hexagonal NdGa<sub>2</sub>(0001) on top of cubic Na<sub>2</sub>Se(111) | ML-r²SCAN+rVV10 (remark: this method failed a lab check) | work of separation: 0.76 J/m²
TaN(11-20) (P-62m) on top of tetragonal Hg<sub>2</sub>GeSe<sub>4</sub>(001) | ML-r²SCAN+rVV10 (remark: this method failed a lab check) | work of separation: 0.40 J/m²
orthorhombic IrSi(101) on top of cubic antiperovskite Ca<sub>3</sub>PN(110) | ML-r²SCAN+rVV10 (remark: this method failed a lab check) | work of separation: 1.83 J/m²
rhombohedral RbLuSe<sub>2</sub>(10-11) on top of monoclinic MoO<sub>2</sub>(100) | ML-r²SCAN+rVV10 (remark: this method failed a lab check) | work of separation: 0.66 J/m²
hexagonal Ti<sub>2</sub>GaC(0001) on top of cubic BAs(100), coincidence cell 2 | ML-r²SCAN+rVV10 (remark: this method failed a lab check) | work of separation: 3.91 J/m²
P63/mmc InSe(0001) on I-42m Cu2HgGeS4(110) | ML-r²SCAN+rVV10 (remark: this method failed a lab check) | work of separation: 0.22 J/m²
RbLaS2(10-14) [R-3m] deposited on AgGaS2(110) [I-42d] | ML-r²SCAN+rVV10 (remark: this method failed a lab check) | work of separation: 0.61 J/m²
cubic GaP(110) on top of WC-type MoP(10-10) | ML-r²SCAN+rVV10 (remark: this method failed a lab check) | work of separation: 1.27 J/m²
InSe(0001) (P-6m2) on top of orthorhombic K<sub>2</sub>S<sub>3</sub>(110) | ML-r²SCAN+rVV10 (remark: this method failed a lab check) | work of separation: 0.20 J/m²
I-4 Zr3Te(110) on P6/mmm YB2(10-11) | ML-r²SCAN+rVV10 (remark: this method failed a lab check) | work of separation: 3.11 J/m²
Pnma PrScO3(100) on F-43m InP(110) | ML-r²SCAN+rVV10 (remark: this method failed a lab check) | work of separation: 1.15 J/m²
B2 HoMg(110) on top of cubic NaCl(100) | ML-r²SCAN+rVV10 (remark: this method failed a lab check) | work of separation: 0.37 J/m²
orthorhombic SrZrO<sub>3</sub>(001) on top of tetragonal BaMoO<sub>4</sub>(101) | ML-r²SCAN+rVV10 (remark: this method failed a lab check) | work of separation: 0.81 J/m²
tetragonal WB(001) on top of tetragonal CuInSe<sub>2</sub>(103), coincidence cell 3 | ML-r²SCAN+rVV10 (remark: this method failed a lab check) | work of separation: 1.47 J/m²
cubic SrN<sub>2</sub>O<sub>6</sub>(100) on top of rhombohedral Bi<sub>2</sub>Se<sub>3</sub>(0001) | ML-r²SCAN+rVV10 (remark: this method failed a lab check) | work of separation: 0.14 J/m²
R-3c Zr3O(10-11) on Fm-3m ZrN(100) | ML-r²SCAN+rVV10 (remark: this method failed a lab check) | work of separation: 2.80 J/m²
Fm-3m Cu(100) on Pm-3m BaSnO3(100), fit 2 | ML-r²SCAN+rVV10 (remark: this method failed a lab check) | work of separation: 1.75 J/m²
orthorhombic Ag<sub>3</sub>Sn(100) on top of monoclinic Pd<sub>7</sub>Se<sub>2</sub>(10-1) | ML-r²SCAN+rVV10 (remark: this method failed a lab check) | work of separation: 2.27 J/m²
P63/mmc GaS(0001) on Fm-3m LaN(100) | ML-r²SCAN+rVV10 (remark: this method failed a lab check) | work of separation: 0.45 J/m²
fcc Pt(111) on top of hexagonal ZnO(0001)A | ML-r²SCAN+rVV10 (remark: this method failed a lab check) | work of separation: 2.12 J/m²
hexagonal V<sub>2</sub>AlC(0001) on top of cubic BeS(110) | ML-r²SCAN+rVV10 (remark: this method failed a lab check) | work of separation: 2.23 J/m²
tetragonal BaCu<sub>2</sub>O<sub>2</sub>(101) on top of fcc Cu(111) | ML-r²SCAN+rVV10 (remark: this method failed a lab check) | work of separation: 1.31 J/m²
cubic BAs(110) on top of cubic BP(100) | ML-r²SCAN+rVV10 (remark: this method failed a lab check) | work of separation: 2.22 J/m²
Fd-3m ZnGa2O4(100) on I41/amd ScVO4(100) | ML-r²SCAN+rVV10 (remark: this method failed a lab check) | work of separation: 1.88 J/m²